Within ML-r2SCAN+rVV10 with HSE06 band edges, N on Se's site in NaSbSeS2 (space group I4/m) (in the growth that favours it most) (remark: further charges may be stable) is found to have a formation energy with the Fermi level at midgap of 3.47 eV.
Within ML-r2SCAN+rVV10 with HSE06 band edges, trigonal GeO2 (10-11) on AgAlO2 (10-10), fit 2 is found to have a valence band discontinuity ΔEv (positive if higher in GeO2) of -2.23 eV.
amorphous Ge43Se11S33Te13 was studied in ML-HSE06 (remark: a learned potential made the glass), where its estimated bandgap without tail states equals 1.92 eV.
Within ML-DD-RSH-CAM, niobium replacing molybdenum in MoFe2O6 (space group P42/mnm) (remark: further charges may be stable) is found to have a transition level ε(0/-) measured from the VBM of 0.87 eV.
Within ML-r2SCAN+rVV10, Sr2Mg3Ga (space group C2) is found to have an elastic shear modulus of 18.3 GPa.
the Hf (0001)/single-layer PtTe2 junction was studied in ML-r2SCAN+rVV10 with HSE06 band edges (remark: this method failed a lab check), where its n-type barrier height equals 1.01 eV.
C21H30AuF6Sb (space group R3) was studied in ML-r2SCAN+rVV10, where its estimated energy gap equals 3.98 eV.
Within ML-r²SCAN, a Sc2Ca3Se6(102) slab (space group I4/mmm) is found to have a surface energy σ of 0.43 J/m².